Machine-learning estimates, not calculations

## monoclinic HfO2, K on Hf's site next to Re on Hf's site
ML-HSE06 results
remark: shallow levels aren't counted
transition level above valence band (0/-1): 2.66 eV